Estimates for ideal, clean interfaces

Compound	Theory	Remark	Work of separation [J/m²]
hexagonal PtSn(10-10)/hexagonal Zr(10-11) interface	estimated r2SCAN+rVV10	-	3.26
P21/c As2Se3(010) on Pm-3m BaZrO3(100)	estimated r2SCAN+rVV10	-	0.46
interface between Ru(0001) and MgF2(100)	estimated r2SCAN+rVV10	this method failed a lab check: a work of adhesion's change between two substrates	0.52
cubic TaN(100)/tetragonal TaP(103) interface	estimated r2SCAN+rVV10	-	2.39
cubic Mo3Ga(110)/orthorhombic ScAlO3(100) interface	estimated r2SCAN+rVV10	this method failed a lab check: work of separation	2.3
tetragonal CoPt(101)/TaN(10-11) [P-6m2] interface	estimated r2SCAN+rVV10	-	4.41
tetragonal TaMoN(001)/tetragonal SnO2(100) interface	estimated r2SCAN+rVV10	this method failed a lab check: work of separation	2.17
Im-3m Nb(100) on I4/mcm CuAl2(101)	estimated r2SCAN+rVV10	-	3.92
interface between Be(0001) and baddeleyite-type ZrO2(−111)	estimated r2SCAN+rVV10	this method failed a lab check: a work of adhesion's change between two substrates	1.21
hexagonal PtSb(10-10)/cubic AlP(100) interface	estimated r2SCAN+rVV10	this method failed a lab check: work of separation	1.53
cubic Laves phase LuIr2(100)/cubic Rb2SnCl6(100) interface	estimated r2SCAN+rVV10	this method failed a lab check: work of separation	0.56
tetragonal Ta2Ni(110)/hexagonal BaNiO3(10-10) interface	estimated r2SCAN+rVV10	this method failed a lab check: work of separation	3.88